About these data: all values are estimated by a machine-learned model of the named method and are neither calculated nor measured. Some random noise has been added.

Going by ML-HSE06, the Eb for neutral defects (positive means attraction) for the cadmium-carbon pair (Cd_Ge–C_i) in zincblende Si0.5Ge0.5 (atomically ordered alloy) should be 1.8 eV.
The ML-HSE06 pairing energy (isolated defects minus complex) for neutral defects for the tellurium–bromine complex (Te_{Si}–Br_{Si}) in diamond cubic Si is about 2.0 eV.
For diamond cubic Si (Fd-3m) containing Ru at an interstitial site attached to a vacancy whose nearest neighbours include three C, the incremental binding energy (separate cluster and interstitial minus the combined complex, all neutral) expected from ML-HSE06 is 2.71 eV.
Here the binding energy (neutral pair from neutral constituents, isolated defects minus complex) for Y on Ge's site next to interstitial Pd in diamond-cubic Ge (Fd-3m) is given by ML-HSE06 as 2.1 eV.
In ML-HSE06, the binding energy (positive if they attract) (between neutral defects) associated with Ba on Si's site next to Ga on Si's site in diamond cubic Si (Fd-3m) is 0.8 eV.
For reference, the ML-HSE06 binding energy (positive if they attract) (between neutral defects) for a manganese–scandium defect pair (Mn$_{i}$–Sc$_{Si}$) in diamond cubic Si (Fd$\bar{3}$m, cubic) is 2.4 eV.
ML-HSE06 | gold incorporated on the silicon sublattice next to an oxygen interstitial defect in zinc-blende GeSi (ordered alloy structure) | binding energy (positive if they attract) (between neutral defects) | 0.5 eV
Within ML-HSE06, the binding energy (neutral defects, positive = bound) for Pd on Si's site next to interstitial Ta in diamond cubic Si (Fd-3m) comes to 1.83 eV.
At the ML-HSE06 level, the total association energy (energy released when the vacancy and all dopants come together, all species neutral) for a monovacancy with three S and one Zn substituted in its first shell in diamond-cubic germanium (Fd-3m, no. 227) is about 7.3 eV.
This section concerns a vacancy with one Zn and three Be on neighbouring lattice sites in diamond cubic Si, whose total neutral-cluster binding energy in ML-HSE06 is 6.5 eV.
Estimated complex binding energy for neutral pair from neutral constituents (positive if bound) for a defect pair of Cr incorporated on the Ge sublattice and Pt incorporated on the Si sublattice in zinc-blende SiGe (an ordered alloy) (ML-HSE06): 0.9 eV.
ML-HSE06 total binding energy (neutral cluster relative to all its separate neutral parts, positive if bound) for a cluster of one N and one P substituted next to a vacancy in germanium (Ge): about 2.97 eV.
For a germanium vacancy defect adjacent to a tantalum interstitial defect in zinc-blende Si₀.₅Ge₀.₅ (No. 216, compositionally ordered alloy), the E_b (neutral defects, positive if bound) expected from ML-HSE06 is about 2.76 eV.
